Estimated by a model fitted to DFT

{"formula": "RuAl(100) (Pm-3m)/Ti2AlC(0001) (P6_3/mmc)", "xc": "ML-r2SCAN+rVV10", "work of separation per unit area [J m-2]": 5.79}
{"formula": "Mo2B(101) (I4/mcm)/BaCu2O2(001) (I4_1/amd)", "xc": "ML-r2SCAN+rVV10", "remark": "this method failed a lab check: work of separation", "work of separation per unit area [J m-2]": 2.39}
{"formula": "Nb(110) on a WO3(010) (monoclinic tungsten trioxide type) substrate", "xc": "ML-r2SCAN+rVV10", "remark": "this method failed a lab check: a work of adhesion's change between two substrates", "interface separation energy [J m-2]": 2.61}
{"formula": "P3121 IrGe4(10-10) on Cmcm YGe(010)", "xc": "ML-r2SCAN+rVV10", "work of separation per unit area [J m-2]": 2.11}
{"formula": "CuAl2(101) (I4/mcm)/RbTmS2(10-11) (R-3m)", "xc": "ML-r2SCAN+rVV10", "remark": "this method failed a lab check: work of separation", "work of separation per unit area [J m-2]": 0.85}
{"formula": "Fe(110) on TaN-ended TaN(10−11) (tungsten carbide structure)", "xc": "ML-r2SCAN+rVV10", "remark": "this method has passed no lab check, and failed one on pairs that react", "interface separation energy [J m-2]": 4.15}
{"formula": "TiTe2(0001) (P-3m1)/BaCu4S3(010) (Cmcm)", "xc": "ML-r2SCAN+rVV10", "remark": "this method failed a lab check: work of separation", "work of separation per unit area [J m-2]": 0.49}
{"formula": "TiSi2(010) (Fddd)/PdTe2(0001) (P-3m1)", "xc": "ML-r2SCAN+rVV10", "work of separation per unit area [J m-2]": 1.33}
{"formula": "Ni(001) on a Ti-terminated Ti2AlC(0001) (211 MAX type) substrate", "xc": "ML-r2SCAN+rVV10", "remark": "this method has passed no lab check, and failed one on pairs that react", "interface separation energy [J m-2]": 5.3}
{"formula": "P6/mmm BaAg5(11-21) on Fd-3m LuIr2(110)", "xc": "ML-r2SCAN+rVV10", "work of separation per unit area [J m-2]": 2.59}
{"formula": "ZnSe(110) (F-43m)/KNdTe2(10-14) (R-3m)", "xc": "ML-r2SCAN+rVV10", "work of separation per unit area [J m-2]": 0.33}
{"formula": "VB(111) (Cmcm)/BN(0001) (P6_3/mmc)", "xc": "ML-r2SCAN+rVV10", "remark": "this method failed a lab check: work of separation", "work of separation per unit area [J m-2]": 0.34}